Estimated by a model fitted to DFT

ML-HSE06 gives Sb_int^-1 in rhombohedral LaAlO3 an activation energy for migration of 0.87 eV.

estimated HSE06 gives the P interstitial, q = +3 in bulk 2H-WS2 a migration energy of 1.32 eV.

ML-estimated HSE06 gives a nearest-neighbor pair of selenium substituting for oxygen and scandium substituting for indium in bixbyite In2O3 a binding energy (positive if they attract) (Sc_In(0) + Se_O(0) → Sc_In–Se_O(0)) of 0.03 eV.

ML-r2SCAN gives Si_Ta bound to a nearest-neighbour Ta vacancy in TaC (rock-salt) a rate-limiting migration barrier of 4.55 eV.

estimated HSE06 predicts that interstitial F adjacent to the Mg-on-Ga substitution in β-Ga2O3 has a binding energy in the neutral charge state of 0.95 eV.

surrogate HSE06 gives a complex of substitutional Na on the Hf sublattice and a V_O vacancy in monoclinic HfO2 a binding energy (positive if they attract) (Na_Hf(-3) + v_O(0) → Na_Hf–v_O(-3)) of 0.26 eV.

ML-HSE06 predicts that Cd on Hf's site next to Sn on Hf's site in HfSiO4 [I41/amd] (remark: shallow levels aren't counted) has a transition level above valence band (+1/0) of 0.17 eV.

ML-HSE06 gives a H atom at an interstitial site beside an Y atom occupying a Si site in alpha-quartz SiO2 [P3221] an energy released by the reaction Y_Si(0) + H_i(+1) → Y_Si–H_i(+1) of 1.35 eV.

ML-predicted HSE06 predicts that a nearest-neighbor pair of a Ni interstitial and substitutional Y on the Zn sublattice in wurtzite ZnO (remark: shallow levels aren't counted) has a +2/+1 transition level relative to the CBM (downward) of 0.86 eV.

ML-HSE06 gives Fe replacing an Al atom paired with Sr at an Al site in wurtzite AlN (remark: shallow levels aren't counted) an energy of the +1/0 transition above the valence band top of 0.68 eV.

ML-HSE06 predicts that a nearest-neighbor pair of a Be_i interstitial and substitutional Nb on the B sublattice in h-BN has a binding energy (positive if they attract) (between neutral defects) of 2.34 eV.

ML-predicted HSE06 hybrid DFT gives the vanadium interstitial complexed with Mo incorporated on the Ga sublattice in wurtzite GaN an E_b for E_F = E_v + E_g/2 (positive = bound) of -0.05 eV.